Estimates, from a fitted model

For each compound: ML-estimated thermal conductivity [W/(cm K)]; ML-estimated highest zone-center phonon frequency [cm⁻¹]; ML-estimated bulk modulus B [GPa]; ML-estimated shear modulus μ [GPa]; ML-estimated elastic modulus [GPa]
Y2Ga2CuO7 0.0421, 750, 152, 63, 172
TlDyS2 0.0130, 260, 48.9, 26.9, 68
CuCo0.26Sn1.74S4 0.0120, 360, 64, 27.1, 70
LiY0.2Lu0.8F4 0.0381, 510, 85, 35.4, 91
Ba0.98Mg0.02CO3 0.0213, 1500, 49.9, 23.4, 58
DySbSc 0.103, 220, 73, 43.1, 111
CaCl2Bi2 0.0110, 230, 27.8, 11.4, 29.9
Sc1.87Dy0.13Si2O7 0.068, 1100, 174, 76, 212
NaNdTi2O6 0.0195, 840, 158, 88, 219
CeFe4Zn12 0.135, 290, 103, 51, 138
Tl2S3 0.0074, 390, 23.9, 10.0, 26.1
AlTlTe2 0.0061, 340, 23.0, 14.8, 36.2
AlSiTe3 0.0124, 540, 32.1, 16.2, 40.4
Ca4ErLa3O10 0.0141, 630, 113, 59, 150
Sr5Mg4Ni6P10 0.146, 360, 65, 39.6, 102
RbAlTe2 0.0112, 350, 16.4, 9.2, 22.8
As0.3Yb1.7Ge2O7 0.0361, 900, 140, 60, 162
BiSbSe2O 0.0098, 430, 57, 24.2, 62
Rb3Bi2I6Br3 0.00234, 170, 13.0, 6.8, 17.3
FeW(SO3)3 0.0263, 1100, 39.2, 22.8, 57
Cu3NbS3Se 0.0298, 430, 43.8, 26.6, 66
Li2MnTeO6 0.0338, 760, 103, 68, 167
SrFeSb 0.0259, 220, 49.0, 28.5, 72
Ti3Bi2Se2O7 0.0153, 680, 91, 43.4, 110